Properties predicted by machine learning for known or invented materials (not calculations).

## La₃Sb₅Te₁₂ [I4̄3m]
ML-r2SCAN results
m_e*: 0.55 m_0

## Sc₃TaO₇ [Cmcm]
ML-r2SCAN results
m_e*: 1.95 m_0

## NaTlBeCl₄ [P2₁/m]
ML-r²SCAN+rVV10 results
m_e*: 0.91 m_0

## PtHfO₄ [P2/m]
ML-r2SCAN results
m_e*: 0.71 m_0

## Sr₃MgCdO₅ [Cm]
ML-HSE06 with spin-orbit coupling where it matters, over all directions results
m_e*: 0.41 m_0

## BaSrMgP₂ [Cmc2₁]
ML-HSE06 results
m_e*: 0.39 m_0

## Ba₁₆O₂₅ [I4̄2m]
ML-r2SCAN results
m_e*: 1.52 m_0

## MgZnS2 [P4/mmm]
ML-r2SCAN results
m_e*: 0.239 m_0

## Rh5O6(PO4) [R-3m]
ML-r2SCAN results
m_e*: 2.67 m_0

## Sr₃Mg₃H₂N₃Cl [P1̄]
ML-r²SCAN+rVV10 results
m_e*: 0.71 m_0

## K₃TaO₃Se [R3c]
ML-r2SCAN results
m_e*: 0.52 m_0

## CuHgTeBr [Pmma]
ML-r2SCAN results
m_e*: 0.29 m_0

## Ba2Ac3N3H4 [I4/mmm]
ML-r²SCAN, without spin-orbit coupling, over all directions results
m_e*: 0.44 m_0

## Si16H11NO2 [P-1]
ML-r²SCAN+rVV10 results
m_e*: 1.25 m_0

## Cs₂TcI₄Br₂ [P1]
ML-r²SCAN+rVV10 results
m_e*: 4.8 m_0

## YAg2BiSe4 [P2/m]
ML-r2SCAN results
m_e*: 0.242 m_0

## K₂Pb(CO₃)(HCO₃)·2H₂O [Pnma]
ML-r²SCAN+rVV10 results
m_e*: 6.0 m_0

## YHfAlSn₂O₉ [C2/c]
ML-r2SCAN results
m_e*: 0.43 m_0

## CsNa₂AcCl₆ [R3]
ML-r²SCAN+rVV10 results
m_e*: 0.47 m_0

## RbTh3Sc5Ti2N12 [Cc]
ML-r2SCAN results
m_e*: 0.90 m_0

## SrScGa₃O₇ [P2₁/c]
ML-HSE06 with spin-orbit coupling where it matters, over all directions results
m_e*: 0.41 m_0

## ordered Rb₀.₇₅Na₀.₂₅Sn [Cmcm]
ML-r2SCAN results
m_e*: 0.44 m_0

## Ca₂MnH₅ [I4mm]
ML-r2SCAN results
m_e*: 1.45 m_0

## CsRbHf₁₄In₂O₃₂ [P1]
ML-r2SCAN results
m_e*: 0.96 m_0